A fitted model's guesses for known or invented materials (not calculations):

Crystal, Symmetry, Case, Theory, Remark, Result
bcc Ta, -, dilute solid solution of titanium, ML-r2SCAN, -, ΔH_sol (elemental solute reference) 0.30 eV
"rhombohedral Ti5Al2C3(0001) deposited on hexagonal AlN(0001)B, fit 3", -, -, ML-r2SCAN+rVV10 with HSE06 band edges, this method failed a lab check, φBn 1.05 eV
KBC2O6, C2, -, ML-r2SCAN, -, shear elastic modulus 16.7 GPa
crystalline TaHfN2 on amorphous Al2O3 with 7 O/nm² between them, -, -, ML-r2SCAN, a learned potential made the glass; this method failed a lab check, effective work function 4.81 eV